Machine-learning estimates, not calculations

When a Ni dopant on a B site next to a Cd dopant on a B site in cubic AsB is calculated with estimated HSE, the binding energy (positive if they attract) (Cd_B(-1) + Ni_B(-1) → Cd_B–Ni_B(-2)) is -0.29 eV.

We ran estimated HSE on B on Mg's site next to Sn on Mg's site in MgO [Fm-3m] and found that its binding energy (positive if they attract) (B_Mg(-1) + Sn_Mg(-1) → B_Mg–Sn_Mg(-2)) is 1.98 eV.

When the Mn interstitial next to a Hf-site vacancy in ferroelectric orthorhombic HfO<sub>2</sub> is calculated with ML-estimated HSE, the binding energy (positive if they attract) (v_Hf(-2) + Mn_i(+2) → v_Hf–Mn_i(0)) is 5.32 eV.

We ran ML-estimated r²SCAN on migration of the Mn interstitial in diamond-cubic Ge (1+ charge state) and found that its migration barrier is 0.38 eV.

When the Cu interstitial next to a F dopant on a Te site in sphalerite TeZn is calculated with ML-predicted HSE (remark: shallow levels aren't counted), the transition level above valence band (0/-2) is 2.15 eV.

We ran ML-estimated HSE on migration of the N interstitial in 3C-CSi (1- charge state) and found that its migration barrier is 2.44 eV.

When Ga on B's site next to Mo on B's site in h-BN [P63/mmc] is calculated with surrogate HSE, the binding energy (positive if they attract) (Ga_B(0) + Mo_B(+1) → Ga_B–Mo_B(+1)) is 0.41 eV.

We ran surrogate HSE on the Li interstitial next to the K interstitial in alpha-quartz O<sub>2</sub>Si and found that its binding energy (positive if they attract) (between neutral defects) is 3.83 eV.

When Te on As's site next to interstitial Mn in zinc-blende GaAs [F-43m] is calculated with ML-HSE (remark: shallow levels aren't counted), the transition level above valence band (+2/+1) is 0.55 eV.

We ran surrogate HSE on the Mn interstitial next to a W dopant on a Zr site in baddeleyite (O<sub>2</sub>Zr) and found that its binding energy (positive if they attract) (W_Zr(0) + Mn_i(0) → W_Zr–Mn_i(0)) is 0.53 eV.

When the Fe interstitial next to a Zn-site vacancy in zincite (OZn) is calculated with ML-estimated HSE, the binding energy (positive if they attract) (v_Zn(-1) + Fe_i(+2) → v_Zn–Fe_i(+1)) is 4.1 eV.

We ran estimated HSE on the Na interstitial next to a W dopant on an Al site in α-Al<sub>2</sub>O<sub>3</sub> [R-3c, No. 167] and found that its binding energy (positive if they attract) (W_Al(0) + Na_i(+1) → W_Al–Na_i(+1)) is 0.26 eV.

When the Li interstitial next to a Mg dopant on a Ge site in quartz-type GeO<sub>2</sub> is calculated with ML-predicted HSE, the binding energy (positive if they attract) (Mg_Ge(-2) + Li_i(+1) → Mg_Ge–Li_i(-1)) is 2.18 eV.

When a Se dopant on a Sb site next to an Al dopant on a Ga site in zinc-blende GaSb is calculated with ML-estimated HSE, the binding energy (positive if they attract) (between neutral defects) is 0.12 eV.

When substitutional Ge next to substitutional Ga in diamond (C) is calculated with ML-HSE (remark: shallow levels aren't counted), the transition level below conduction band (+1/0) is 3.09 eV.

When migration of the Al interstitial in β-Ga<sub>2</sub>O<sub>3</sub> (1+ charge state) is calculated with ML-predicted r²SCAN, the migration barrier is 1.29 eV.